Estimates, from a fitted model

ML-estimated volume per atom [Å^3]
Sr2FeAs6O18: 13.1
LiAl4H6ClO2: 12.6
Ba2H6C4N4F: 12.3
Ba3Sc2MoSe9: 27
KAl7: 21
Si2Pt: 15.5
LiEu3GeCl3O4: 18.5
MgCo2C8O8: 16.0
TbSn3Ir: 23
Be3S2F2: 13.6
Pr4IN2ClO2: 21
Ni(PGa3)4: 18.1
DyAg2Sb2 (#139): 24
Ba3Sm2(PS4)4 (#60): 25
CsDyCd0.9Hg0.1Se3: 31
RbCdI3: 40
Tl2SnTe3: 33
KBMn3: 17.7
Ti5NiSb3 (#193): 17.7
Mg3AuO3F3: 11.3
Zn2C2SN2: 17.7
Ba5Sb3: 42
EuAlSb: 29
Yb4AuC9N2Cl3F2: 17.0
KSb5C: 31
Mn2P4CaO14: 11.9
Cs2CdC4N4O4 (#14): 18.2
Cs2AgBi0.21Sb0.79Br6: 36
CoS3Cu2H14: 10.2
Tb9Rh5O5: 18.2
BaH26O6Zr14 (#2): 10.2
Nd0.96Ce0.04IS (#129): 31